A fitted model's guesses for possibly hypothetical materials (not calculations):

Q: What does ML-PBEsol+U give for trigonal Yb(OH)<sub>2</sub> (#164) (remark: without LO-TO splitting)?
A: The highest phonon wavenumber at q = 0 (without LO–TO splitting) is 3296 1/cm.

Q: What does ML-DFT-r2SCAN give for Co3InN (Pm-3m) (remark: without LO-TO splitting)?
A: The highest phonon wavenumber at q = 0 (without LO–TO splitting) is 554 1/cm.

Task: estimate the ML-r²SCAN+rVV10 result for orthorhombic BaIn<sub>2</sub>Se<sub>2</sub>O<sub>2</sub> (#66) (remark: without LO-TO splitting).
Answer: highest phonon wavenumber at q = 0 (without LO–TO splitting) 578 1/cm

Q: What does ML-r²SCANh give for triclinic Mg<sub>2</sub>Ti<sub>3</sub>Te<sub>3</sub>O<sub>17</sub> (#2) (remark: without LO-TO splitting)?
A: The highest phonon wavenumber at q = 0 (without LO–TO splitting) is 857 1/cm.

Q: What does ML-DFT-r2SCAN give for Cs2Ta3Cl9 (C2/m) (remark: without LO-TO splitting)?
A: The highest phonon wavenumber at q = 0 (without LO–TO splitting) is 342 1/cm.

Q: What does ML-DFT-r2SCAN give for Ag2CdGeSeS3 (Pc) (remark: without LO-TO splitting)?
A: The highest phonon wavenumber at q = 0 (without LO–TO splitting) is 369 1/cm.

Task: estimate the ML-DFT-r2SCAN result for orthorhombic Ba<sub>3</sub>Ga<sub>2</sub>Sn<sub>2</sub> (#71) (remark: without LO-TO splitting).
Answer: highest phonon wavenumber at q = 0 (without LO–TO splitting) 219 1/cm

Q: What does ML-r²SCANh give for Ba7Ge4Te5 (Pm) (remark: without LO-TO splitting)?
A: The highest phonon wavenumber at q = 0 (without LO–TO splitting) is 227 1/cm.

Q: What does ML-r²SCAN+rVV10 give for triclinic KNa<sub>2</sub>LiS<sub>2</sub> (#1) (remark: without LO-TO splitting)?
A: The highest phonon wavenumber at q = 0 (without LO–TO splitting) is 365 1/cm.

Q: What does ML-DFT-r2SCAN give for Hf3TaN4 (Pm-3m) (remark: without LO-TO splitting)?
A: The highest phonon wavenumber at q = 0 (without LO–TO splitting) is 526 1/cm.

Q: What does ML-DFT-r2SCAN give for orthorhombic Na<sub>3</sub>Li<sub>2</sub>Np<sub>2</sub>Sc<sub>5</sub>S<sub>14</sub> (#36) (remark: without LO-TO splitting)?
A: The highest phonon wavenumber at q = 0 (without LO–TO splitting) is 397 1/cm.

Q: What does ML-r²SCAN+rVV10 give for Fr2Gd6N2Te7 (R3m) (remark: without LO-TO splitting)?
A: The highest phonon wavenumber at q = 0 (without LO–TO splitting) is 482 1/cm.